Q: What does ML-r2SCAN+rVV10 give for AgLiCdSnSe4 (I-4) (remark: without LO-TO splitting)?
A: The maximum zone-center phonon frequency (no LO-TO splitting) is 319 cm^-1.

Q: What does an ML model of a dielectric-dependent hybrid+SOC give for the β-AlGaO3/β-Al0.5In0.25Ga1.25O3 heterojunction, strained to β-Al0.25Ga1.75O3 (010) (remark: this method failed a lab check)?
A: The valence band discontinuity ΔE_v (positive if higher in β-AlGaO3) is -0.11 eV.